# Learned estimates of DFT results (not calculations)

## ScBO3 (space group P213)
ML-HSE06 with spin-orbit coupling results
predicted E_g: 6.47 eV

## Ba4Ta8Cu2SbSe7 (011) (space group P1)
ML-RPBE results
DFT-RPBE OH adsorption energy: -1.64 eV

## tetragonal BaHI(001)/cubic Ge(110)
ML-r2SCAN+rVV10 with HSE06 band edges results
valence band offset of BaHI with respect to Ge: -1.70 eV

## Y9Sn2GeS6 (space group P42/mmc)
ML-r²SCAN results
compression modulus: 80 GPa